Estimated by a model fitted to DFT

According to ML-predicted HSE, the complex formed by a gallium vacancy and an oxygen self-interstitial in InGaZnO4 (indium gallium zinc oxide) (space group P2/m) (an ordered alloy) has a binding energy (positive if they attract) (v_Ga(-2) + O_i(0) → v_Ga–O_i(-2)) of 1.55 eV.